Rough figures, taken from calculations and perturbed at random

Compound; Space group; System; Method; Result
baddeleyite-type hafnium oxide; -; S_{O}–Zr_{Hf} center; approximate HSE06 hybrid DFT; association energy for S_{O}⁴⁺ + Zr_{Hf}⁰ → (S_{O}–Zr_{Hf})⁴⁺ (energy released on pairing) -0.23 eV
diamond-cubic germanium; -; Ga_{Ge}–Sn_{Ge} center; approximate HSE06 hybrid DFT; association energy for Ga_{Ge}⁻ + Sn_{Ge}⁰ → (Ga_{Ge}–Sn_{Ge})⁻ (energy released on pairing) -0.13 eV
alpha-alumina; R-3c, rhombohedral; La_{Al}–Y_{Al} center; approximate HSE06 hybrid DFT; E(-/0) - E_VBM 7.96 eV
HfZrO4; Pc; Mg on Hf's site next to W on Hf's site, an ordered alloy; approximate HSE06 hybrid DFT; E(-/0) - E_VBM 3.09 eV